# Output of a DFT surrogate for real and hypothetical materials

Sr3AuZn3 (C2/m) / ML-r2SCAN / enthalpy of formation: -0.37 eV/atom
Ag2CaSiS4 (Pmn2_1) / ML-r2SCAN / ε_∞: 5.25
glassy Hf0.44La0.32Ta0.24O1.96 / ML-r²SCAN+rVV10 (remark: a learned potential made the glass) / mass per unit volume: 8.04 g/cm3
glassy Ge14Sb11Se8Te67 / ML-r²SCAN with HSE06's shift (remark: a learned potential made the glass; this method failed a lab check) / estimated optical band gap (Tauc): 0.62 eV